Formula  Symmetry  Case  Method  Remark  Result
TcTe2  C2/m  (510) face  ML-RPBE  -  energy of hydrogen adsorption with the revised Perdew–Burke–Ernzerhof (RPBE) functional 0.3 eV
monolayer SnS2 on Bi(01-12)  -  -  ML-r²SCAN+rVV10 with HSE06 band edges  this method failed a lab check  n-type Schottky barrier 0.2 eV
amorphous SiO2/HfO2 with an oxide layer of 75% Rb and 25% Nb  -  -  ML-DFT (r2SCAN)  a learned potential made the glass; this method failed a lab check; the HfO2 is largely crystalline  shift in threshold voltage -1.65 V
amorphous In69Ga16W15 oxide  -  -  ML-r²SCAN+rVV10  a learned potential made the glass  modulus of elasticity in tension 96 GPa